Machine-learning estimates, not calculations

Within surrogate r²SCAN+rVV10, Cs2SnCl6(100) on top of cubic C(100) is found to have a W_sep of 0.17 J/m^2.
YPt3(110) on top of LaB6(111) was studied in surrogate r²SCAN+rVV10, where its W_sep equals 3.05 J/m^2.
Within surrogate r²SCAN+rVV10, rock-salt NbN(100) on top of Pd16S7(110) is found to have a W_sep of 2.03 J/m^2.
Within surrogate r²SCAN+rVV10, Sb(0001)/V2C(111) (remark: this method has passed no lab check, and failed one on pairs that react) is found to have a W_sep of 1.9 J/m^2.
Within surrogate r²SCAN+rVV10, SrNbO3(010) on top of MnPd(001) is found to have a W_sep of 3.08 J/m^2.
NaYS2(10-14) on top of GaP(100) was studied in surrogate r²SCAN+rVV10, where its W_sep equals 0.9 J/m^2.
PtAl(110) on top of Sc2O3(110) was studied in surrogate r²SCAN+rVV10 (remark: this method failed a lab check: work of separation), where its W_sep equals 2.13 J/m^2.
Pd2B(101) on top of hexagonal BN(0001) was studied in surrogate r²SCAN+rVV10 (remark: this method failed a lab check: work of separation), where its W_sep equals 0.42 J/m^2.
Within surrogate r²SCAN+rVV10, Al(100) on top of NiGe(101) is found to have a W_sep of 2.75 J/m^2.
HgCdTe2(001) [zincblende (100)] on top of hexagonal BN(0001) was studied in surrogate r²SCAN+rVV10, where its W_sep equals 0.3 J/m^2.
monoclinic BiVO4(010) on top of t-HfO2(100) was studied in surrogate r²SCAN+rVV10, where its W_sep equals 1.31 J/m^2.
Within surrogate r²SCAN+rVV10, IrGe(001) on top of hexagonal YSi2(10-11) is found to have a W_sep of 2.6 J/m^2.
I4/mcm TlInTe2(100) on F-43m InAs(111)A was studied in surrogate r²SCAN+rVV10, where its W_sep equals 0.67 J/m^2.
Pn-3m Cu2O(110) on P21/m ZrS3(001) was studied in surrogate r²SCAN+rVV10, where its W_sep equals 0.87 J/m^2.
Within surrogate r²SCAN+rVV10, RbHoSe2(0001) on top of hexagonal CdS(0001)A is found to have a W_sep of 0.28 J/m^2.
Pd20Te7(01-12) on top of RbF(100) was studied in surrogate r²SCAN+rVV10 (remark: this method failed a lab check: work of separation), where its W_sep equals 0.4 J/m^2.
Within surrogate r²SCAN+rVV10, Fm-3m LaMg3(100) on Pm-3m YMg(110) is found to have a W_sep of 1.54 J/m^2.
Within surrogate r²SCAN+rVV10, Pnma ZrGe(010) on I-43m Pd16S7(110) is found to have a W_sep of 3.26 J/m^2.
Within surrogate r²SCAN+rVV10, HfRu(111) on top of Mo(110) is found to have a W_sep of 4.83 J/m^2.
Si2N2O(110) on top of SnSe(100) [Pnma] was studied in surrogate r²SCAN+rVV10, where its W_sep equals 1.06 J/m^2.
Within surrogate r²SCAN+rVV10, cubic ZrO2(110) on top of ScAlO3(100) is found to have a W_sep of 2.42 J/m^2.
Ba(110)/AlN(10−10) was studied in surrogate r²SCAN+rVV10 (remark: this method failed its lab check), where its W_sep equals 1.58 J/m^2.
Nb4N5(001) on top of Ru(0001) was studied in surrogate r²SCAN+rVV10, where its W_sep equals 2.93 J/m^2.
Pnma GdScO3(100) on Pnma CaTiO3(100) was studied in surrogate r²SCAN+rVV10, where its W_sep equals 3.07 J/m^2.